# Surrogate-model predictions for known or invented materials (not simulated directly)

Compound; Method; Remark; Ideal work of separation (W_sep) [J m⁻²]
Pd(001) deposited on ThO2(111) (fluorite structure); ML-r²SCAN+rVV10; this method failed a lab check; 1.37
K(110) deposited on NbC(110) (rock salt structure); ML-r²SCAN+rVV10; this method failed a lab check; 1.32
CoAl(110) on LaOCl(001) (matlockite structure); ML-r²SCAN+rVV10; this method failed a lab check; 0.35
W(110) deposited on MgB2(10−11) (aluminium diboride structure); ML-r²SCAN+rVV10; this method failed a lab check; 3.90
CuPd(110) deposited on W-terminated W2B(001) (CuAl2 structure); ML-r²SCAN+rVV10; this method failed a lab check; 4.79
Hf(0001) deposited on TiC(001) (rock salt structure); ML-r²SCAN+rVV10; this method failed a lab check; 3.68
CuZn(110) deposited on Al2O3(100) (β-gallia structure); ML-r²SCAN+rVV10; this method failed a lab check; 0.45
NiAl(110) deposited on C-terminated Ti3AlC(001) (antiperovskite structure); ML-r²SCAN+rVV10; this method failed a lab check; 3.04
Ga(010) deposited on ZnO(10−10) (wurtzite structure); ML-r²SCAN+rVV10; this method failed a lab check; 1.42
Ni(001) deposited on LaScO3(001) (orthorhombic perovskite structure); ML-r²SCAN+rVV10; this method failed a lab check; 1.86
W(110) on Ti-ended PbTiO3(100) (tetragonal perovskite structure); ML-r²SCAN+rVV10; this method failed a lab check; 2.28
In(101) on MgCO3(10−14) (calcite structure); ML-r²SCAN+rVV10; this method failed a lab check; 0.32
Cu(111) deposited on YF3(111) (β-YF3 structure); ML-r²SCAN+rVV10; this method failed a lab check; 0.54
Ce(001) on Li3PO4(010) (lithiophosphate structure); ML-r²SCAN+rVV10; this method failed a lab check; 0.72
Nb(110) deposited on N-terminated TaN(11−21) (ε-TaN structure); ML-r²SCAN+rVV10; this method failed a lab check; 4.04
Pt(001) deposited on LaGaO3(100) (orthorhombic perovskite structure); ML-r²SCAN+rVV10; this method failed a lab check; 1.61
Rh(001) on MoB2(10−14) (rhombohedral MoB2 structure); ML-r²SCAN+rVV10; this method failed a lab check; 4.72
Pt(001) deposited on Ti2N(110) (anti-rutile structure); ML-r²SCAN+rVV10; this method failed a lab check; 4.96
Cr(110) deposited on MoSi2(110) (molybdenum disilicide structure); ML-r²SCAN+rVV10; this method failed a lab check; 4.38
Re(0001) on B-ended ScB2(0001) (aluminium diboride structure); ML-r²SCAN+rVV10; this method failed a lab check; 6.01
W(110) deposited on B-terminated VB2(0001) (aluminium diboride structure); ML-r²SCAN+rVV10; this method failed a lab check; 5.74
Co(0001) deposited on TiC(001) (rock salt structure); ML-r²SCAN+rVV10; this method failed a lab check; 3.28
TiN(001) deposited on GaN(11−20) (wurtzite structure); ML-r²SCAN+rVV10; this method failed a lab check; 1.28
Ba(110) deposited on ScN(001) (rock salt structure); ML-r²SCAN+rVV10; this method failed a lab check; 0.75
Cd(0001) deposited on Sn-terminated Zr2SnC(0001) (211 MAX structure); ML-r²SCAN+rVV10; this method failed a lab check; 1.36
Ir(111) on Ti-ended Ti3AlC2(0001) (312 MAX structure); ML-r²SCAN+rVV10; this method failed a lab check; 6.26
Ni(001) deposited on Y2Si2O7(111) (thortveitite structure); ML-r²SCAN+rVV10; this method failed a lab check; 1.26
Sn(100) deposited on ZnO(11−20) (wurtzite structure); ML-r²SCAN+rVV10; this method failed a lab check; 0.84
Mo(110) deposited on LiNbO3(11−20) (lithium niobate structure); ML-r²SCAN+rVV10; this method failed a lab check; 2.13
Ir(111) deposited on VSi-terminated V3Si(001) (A15 structure); ML-r²SCAN+rVV10; this method failed a lab check; 5.37
NiAl(110) deposited on TiO2(110) (brookite structure); ML-r²SCAN+rVV10; this method failed a lab check; 0.95
Pb(111) deposited on NaTaO3(001) (orthorhombic perovskite structure); ML-r²SCAN+rVV10; this method failed a lab check; 0.39